Machine-learning estimates, not calculations

NbRu(101)/Ni$_{5}$Ge$_{3}$(100) stack by estimated r2SCAN+rVV10 => work of separation (WoS) 4.36 J m-2
film of SrBi2Ta2O9 (100) [Cmc21] on Cu2ZnGeS4 (001) [I-42m] by estimated r2SCAN+rVV10 => work of separation (WoS) 0.65 J m-2
P63/mmc V2GaC(0001) on R-3m RbHoS2(0001) by estimated r2SCAN+rVV10 (remark: this method failed a lab check: work of separation) => work of separation (WoS) 0.4 J m-2
TiB(001)/cubic HfO$_{2}$(111) stack by estimated r2SCAN+rVV10 (remark: this method failed a lab check: work of separation) => work of separation (WoS) 1.87 J m-2
Fddd TiSi2(111) on Pna21 ZnCl2(100) by estimated r2SCAN+rVV10 (remark: this method failed a lab check: work of separation) => work of separation (WoS) 0.61 J m-2
δ-NbN(100)/Ag$_{2}$F(10$\bar{1}$0) stack by estimated r2SCAN+rVV10 => work of separation (WoS) 2.03 J m-2
Pm-3m Ba3SnO(100) on Fm-3m YSb(100) by estimated r2SCAN+rVV10 => work of separation (WoS) 0.96 J m-2
Ta(110)/LaSeF(0001) stack by estimated r2SCAN+rVV10 (remark: this method failed a lab check: work of separation) => work of separation (WoS) 1.05 J m-2
ZrPtGe(001)/Fe(110) stack by estimated r2SCAN+rVV10 => work of separation (WoS) 3.73 J m-2
MoB$_{2}$(10$\bar{1}$1)/BAsO$_{4}$(100) stack by estimated r2SCAN+rVV10 (remark: this method failed a lab check: work of separation) => work of separation (WoS) 2.61 J m-2
KZnF$_{3}$(100)/NdSe$_{2}$(100) stack by estimated r2SCAN+rVV10 => work of separation (WoS) 1.02 J m-2
ScGe(010)/Cu$_{2}$S(100) stack by estimated r2SCAN+rVV10 (remark: this method failed a lab check: work of separation) => work of separation (WoS) 1.54 J m-2
Ru(0001)/PrAlO$_{3}$(0001) stack by estimated r2SCAN+rVV10 (remark: this method failed a lab check: work of separation) => work of separation (WoS) 1.36 J m-2
TiB(001)/RuO$_{2}$(110) stack by estimated r2SCAN+rVV10 => work of separation (WoS) 6.36 J m-2
ZrGe(001)/Sn(101) stack by estimated r2SCAN+rVV10 => work of separation (WoS) 1.59 J m-2
MgPd(100)/TiC(100) stack by estimated r2SCAN+rVV10 => work of separation (WoS) 3.1 J m-2